Surrogate-model predictions

With ML-estimated r²SCAN, we obtain for V_C-mediated Sn_C diffusion in SiC (silicon carbide) in P63mc, no. 186 (4H, q = 0) a migration barrier of 4.77 eV.
With surrogate HSE, we obtain for Se on O's site next to interstitial F in monoclinic HfO2 in P21/c a binding energy of the complex (isolated defects minus complex) for Se_O^{••••••} + F_i^{×} → (Se_O-F_i)^{••••••} of 1.63 eV.
Calculations on a carbon dopant on an oxygen site paired with the aluminum vacancy (C_O–V_Al) in α-aluminum oxide with ML-estimated HSE yield a binding energy of the complex (isolated defects minus complex) for C_O′ + V_Al′′′ → (C_O-V_Al)′′′′ of -1.29 eV.
Calculations on Sn on Ga's site next to Ti on Ga's site in wurtzite GaN in P63mc with ML-HSE yield a binding energy of the complex (isolated defects minus complex) for neutral pair from neutral constituents of 0.05 eV.
Calculations on manganese interstitial migration in MgO (magnesium oxide) in Fm-3m, no. 225 (rock-salt, q = +1) with ML-estimated HSE yield a migration barrier of 0.66 eV.
With ML-HSE, we obtain for an arsenic dopant on a silicon site paired with the potassium interstitial (As_Si–K_i) in α-quartz silica a binding energy of the complex (isolated defects minus complex) for EF at the VBM of -1.13 eV.
With ML-estimated HSE, we obtain for C on O's site next to interstitial vanadium (V, which isn't a vacancy) in monoclinic ZrO2 in P21/c (remark: shallow levels aren't counted) a (2−/3−) thermodynamic transition level above the valence band edge of 5.18 eV.
Calculations on a chlorine dopant on a nitrogen site paired with the chromium interstitial (Cl_N–Cr_i) in wurtzite aluminum nitride with surrogate HSE (remark: shallow levels aren't counted) yield a (0/1−) thermodynamic transition level above the valence band edge of 5.44 eV.